Estimates from a network trained on simulations for real and hypothetical materials (not first-principles results).

With an ML model of a learned potential, we obtain for amorphous As86Y11Mg3 oxynitride with 9% N a mass density (ρ) of 3.91 g/cm³.

Calculations on Ge12Sb6Se82 glass (at.%) with an ML model of a learned potential yield a mass density (ρ) of 4.22 g/cm³.

Calculations on amorphous Ge9Ga16Se64Te11 with an ML model of a learned potential yield a mass density (ρ) of 4.50 g/cm³.

With an ML model of a learned potential, we obtain for (SiO2)0.568(La2O3)0.235(SrO)0.198 glass a mass density (ρ) of 4.42 g/cm³.

Calculations on Si8Te54Se38 glass (at.%) with an ML model of a learned potential yield a mass density (ρ) of 4.91 g/cm³.

With an ML model of a learned potential, we obtain for Ge11Sb7Te40Se42 glass (at.%) a mass density (ρ) of 4.97 g/cm³.

Calculations on Ga34Si16Se50 glass (at.%) with an ML model of a learned potential yield a mass density (ρ) of 4.21 g/cm³.

Calculations on amorphous Se53Y47 oxide with an ML model of a learned potential yield a mass density (ρ) of 4.34 g/cm³.

Calculations on amorphous Ga95Sr5 oxynitride with 14% N with an ML model of a learned potential yield a mass density (ρ) of 4.32 g/cm³.

With an ML model of a learned potential, we obtain for amorphous Te23Ga17Si11Se49 a mass density (ρ) of 4.37 g/cm³.

With an ML model of a learned potential, we obtain for Sb31Se69 glass (at.%) a mass density (ρ) of 5.13 g/cm³.

Calculations on amorphous As60Al21Y19 oxynitride with 6% N with an ML model of a learned potential yield a mass density (ρ) of 3.95 g/cm³.